Neural-network predictions:

Crystal	Space group	Method	Reflectance (650 nm) [%]
Mg₃CaAu₆Sn₄	Pm	ML-r2SCAN	65.9
Mg₄Ag₂Au₃	C2/m	ML-r2SCAN	79.0
Sr₃Ga₈Al₃	Immm	ML-r2SCAN	61.7
Ca₉Y₃Ti₄Pd₈	R3m	ML-r2SCAN	56.8
RbAm₇Ag₃Sb₉	Cm	ML-r2SCAN	38.2
Co₂SiB₂	Cmmm	ML-r2SCAN	49.4
Sr₂PbN₂	Cmce	ML-r2SCAN	22.8
Y₂CaV₃	Cmmm	ML-r2SCAN	50.1
HfNbNiRh	I4mm	ML-r2SCAN	54.8
Ge₈Se₃	C2/m	ML-r2SCAN+rVV10	43.1
ScIr₅PtSnB	Imm2	ML-r2SCAN	54.6
GaGe₂Bi₁₂Pt₃	P1̄	ML-r2SCAN	66.8